Output of a DFT surrogate

[ML-r2SCAN+rVV10] amorphous Co73In27 oxide (remark: a learned potential made the glass): energy of formation from the elements = -1.67 eV per atom
[ML-r2SCAN] B4 Ta2 Zr1 (space group No. 71), (012) face: H adsorption energy (r2SCAN) = -1.01 eV
[ML-r2SCAN+U and PBEsol+U] La2CoMnO6 (space group P63/m): static εr = 27.8
[ML-r2SCAN+rVV10] Ta2C (01−11) covered by Ag (001) (remark: this method failed a lab check): work of separation = 2.50 J/m²